Rough figures, taken from calculations and perturbed at random

Crystal; Case; Theory; Complex binding energy (neutral pair from neutral constituents, > 0 is attractive) [eV]
4H-SiC; Al at the Si position adjacent to vanadium at the Si position; approximate HSE06 hybrid DFT; 1.42